Source of all values: a machine-learned model estimating the named method's output, not calculations or measurements. Some random noise has been added.

The estimated r2SCAN functional places the bulk-to-interface segregation energy for B on a host lattice site at the interface between CuSe$_2$ and Ge(111) (remark: an idealized interface) at -0.83 eV.
At the estimated HSE06 level, the association energy (positive if bound) for neutral defects for interstitial Ta next to interstitial Ti in rutile SnO2 (P42/mnm) is -0.3 eV.
For Ni on Si's site next to interstitial vanadium in zinc-blende SiGe (F-43m, an ordered alloy), estimated HSE06 gives the binding energy (positive if they attract) (between neutral defects) as about 2.20 eV.
In this work, the best-site segregation energy for the Ru interstitial at the boundary between Si(001) and a film of TaAl$_3$ (remark: an idealized interface) at the estimated r2SCAN level is -2.5 eV.
If you need the relaxed work of separation for Ru(0001)/MoO$_2$(100) with Si impurities at 1.1e15 cm⁻² between film and substrate (remark: this method has passed no lab check, and failed one on pairs that react), estimated r²SCAN+rVV10 gives about 2.54 J m-2.
Turning to a single Bi2V defect in silicon (Si) with an extra Pt atom between lattice sites attached, the estimated HSE06 interstitial detachment energy (cost of moving the added interstitial far from the cluster, all species neutral) amounts to 2.8 eV.
Estimated HSE06 | the In(Zn)–Zrᵢ center in zinc-blende ZnTe | pair binding energy (neutral pair from neutral constituents, isolated defects minus complex) | about 0.75 eV
System: an interstitial S atom sitting between the TaC film and the Ge(110) surface (remark: an idealized interface); functional: estimated r2SCAN; best-site segregation energy: -2.8 eV.
System: the Mo_Si-Cᵢ complex in diamond cubic Si; functional: estimated HSE06; binding energy (positive if they attract) (between neutral defects): 2.5 eV.
Estimated HSE06 puts the binding energy E_b for neutral pair from neutral constituents (energy cost of separating the pair) for Fe on B's site next to Sb on N's site in h-BN (P63/mmc) at 3.2 eV.
